compound, functional, remark, result
amorphous Y40Si27Al20Ta13 oxide, ML-HSE06, a learned potential made the glass, predicted band gap including tail states 5.34 eV
amorphous Ge36Ga30Se34, ML-r²SCAN+D3, a learned potential made the glass, predicted E_gap (excl. tail states) 1.57 eV
amorphous Si85La11Al4 oxynitride with 9% N, ML-HSE06, a learned potential made the glass, predicted band gap including tail states 5.00 eV
"ScYSrOxNy glass (Sc:Y:Sr = 54:40:6, O:N = 77:23)", ML-HSE06, a learned potential made the glass, predicted band gap including tail states 3.65 eV
amorphous Ti84As13Ta3 oxynitride with 34% N, ML-HSE06, a learned potential made the glass, predicted band gap including tail states 2.74 eV
amorphous Al76Sb24 oxynitride with 29% N, ML-HSE06, a learned potential made the glass, predicted band gap including tail states 3.29 eV
amorphous Si59Al27Y14 oxynitride with 11% N, ML-HSE06, a learned potential made the glass, predicted band gap including tail states 4.98 eV
Ge0.19As0.18Se0.63 glass, ML-HSE06, a learned potential made the glass, predicted E_gap (excl. tail states) 2.32 eV
Ga0.12As0.15Te0.73 glass, ML-r²SCAN+D3, a learned potential made the glass, predicted E_gap (excl. tail states) 0.93 eV
Si0.4Ti0.34Al0.26O1.87 glass, ML-r2SCAN, a learned potential made the glass, predicted band gap including tail states 3.06 eV
amorphous Ge9Al5Te77S9, ML-HSE06, a learned potential made the glass, predicted E_gap (excl. tail states) 1.32 eV
Al0.5Mg0.39Ge0.11O1.36 glass, ML-r2SCAN, a learned potential made the glass, predicted band gap including tail states 3.68 eV
amorphous Si48Al46Y6 oxide, ML-r2SCAN, a learned potential made the glass, predicted band gap including tail states 4.56 eV
46.5Y₂O₃-28.9Al₂O₃-24.6SiO₂ glass (mol%), ML-r2SCAN, a learned potential made the glass, predicted band gap including tail states 4.33 eV
amorphous Ge55Al45 oxide, ML-r2SCAN, a learned potential made the glass, predicted band gap including tail states 3.65 eV
"ScSiOxNy glass (Sc:Si = 53:47, O:N = 89:11)", ML-HSE06, a learned potential made the glass, predicted band gap including tail states 4.67 eV